# Approximate values from a learned model for real and hypothetical materials

1. Y2Ga3Cu3PdRh (Pm): ML-DFT (r2SCAN) interband part of Im ε(ω) at a photon energy of 0.5 eV 90
2. La3GaSb (P21/m, #11): ML-DFT (r2SCAN) interband part of Im ε(ω) at a photon energy of 0.5 eV 39
3. V2CrIr5 (Pbam, #55): ML-DFT (r2SCAN) interband part of Im ε(ω) at a photon energy of 0.5 eV 77
4. VCrNi2 (P4/mmm, #123): ML-DFT (r2SCAN) interband part of Im ε(ω) at a photon energy of 0.5 eV 51
5. Mg3In4Pd4 (C2/m, #12): ML-DFT (r2SCAN) interband part of Im ε(ω) at a photon energy of 0.5 eV 85
6. TaNbVFe (F-43m, #216): ML-DFT (r2SCAN) interband part of Im ε(ω) at a photon energy of 0.5 eV 76
7. MgHfIrNi (F-43m, #216): ML-DFT (r2SCAN) interband part of Im ε(ω) at a photon energy of 0.5 eV 82
8. Zr6RuPd (I4/mmm): ML-DFT (r2SCAN) interband part of Im ε(ω) at a photon energy of 0.5 eV 95
9. Y8Hf2Al3In6Pt (I4/mmm, #139): ML-DFT (r2SCAN) interband part of Im ε(ω) at a photon energy of 0.5 eV 54
10. Ca2NiO3Br (P4/nmm, #129): ML-r2SCAN+U+rVV10 interband part of Im ε(ω) at a photon energy of 0.5 eV 8
11. CaMg14Rh (P-6m2, #187): ML-DFT (r2SCAN) interband part of Im ε(ω) at a photon energy of 0.5 eV 152
12. Ba5Zn5Si (P-6m2, #187): ML-DFT (r2SCAN) interband part of Im ε(ω) at a photon energy of 0.5 eV 41
13. Y4CO2Mo (P2/m, #10): ML-DFT (r2SCAN) interband part of Im ε(ω) at a photon energy of 0.5 eV 22
14. Fe4Sb3Sn (P-6m2, #187): ML-DFT (r2SCAN) interband part of Im ε(ω) at a photon energy of 0.5 eV 62
15. Hf2AlC (P63/mmc, #194): ML-DFT (r2SCAN) interband part of Im ε(ω) at a photon energy of 0.5 eV 19
16. Sc4ZnGa3 (Pmm2, #25): ML-DFT (r2SCAN) interband part of Im ε(ω) at a photon energy of 0.5 eV 51
17. LaCoSn2RuRh (Pm, #6): ML-DFT (r2SCAN) interband part of Im ε(ω) at a photon energy of 0.5 eV 47
18. Sc7As (Fm-3m, #225): ML-DFT (r2SCAN) interband part of Im ε(ω) at a photon energy of 0.5 eV 64
19. CaMgInGa (F-43m, #216): ML-DFT (r2SCAN) interband part of Im ε(ω) at a photon energy of 0.5 eV 121
20. BaAu5Si2 (Pnma): ML-DFT (r2SCAN) interband part of Im ε(ω) at a photon energy of 0.5 eV 51
21. Ti4AgAuS8 (Imm2, #44): ML-DFT (r2SCAN) interband part of Im ε(ω) at a photon energy of 0.5 eV 15
22. Ba2Ir3CuTi4 (P-4m2, #115): ML-DFT (r2SCAN) interband part of Im ε(ω) at a photon energy of 0.5 eV 55
23. CoInNbS3 (P21/m, #11): ML-r2SCAN+rVV10 interband part of Im ε(ω) at a photon energy of 0.5 eV 8
24. ThNiAl2 (Cmcm, #63): ML-DFT (r2SCAN) interband part of Im ε(ω) at a photon energy of 0.5 eV 40
25. Ca6CoAu5 (C2, #5): ML-DFT (r2SCAN) interband part of Im ε(ω) at a photon energy of 0.5 eV 66
26. Y4Rh4Al (I4/mmm): ML-DFT (r2SCAN) interband part of Im ε(ω) at a photon energy of 0.5 eV 63
27. Sc4Rh2NaIn (R-3m): ML-DFT (r2SCAN) interband part of Im ε(ω) at a photon energy of 0.5 eV 77
28. Sc3SiO (I4/mcm, #140): ML-DFT (r2SCAN) interband part of Im ε(ω) at a photon energy of 0.5 eV 42
29. Y6Al2BC (Fm-3m, #225): ML-DFT (r2SCAN) interband part of Im ε(ω) at a photon energy of 0.5 eV 10
30. Ag2TiPd8 (C2/m, #12): ML-DFT (r2SCAN) interband part of Im ε(ω) at a photon energy of 0.5 eV 84
31. Zn2Pt4Ga3Si (P-4m2, #115): ML-DFT (r2SCAN) interband part of Im ε(ω) at a photon energy of 0.5 eV 63
32. Y4Co3C5 (Pmma): ML-DFT (r2SCAN) interband part of Im ε(ω) at a photon energy of 0.5 eV 34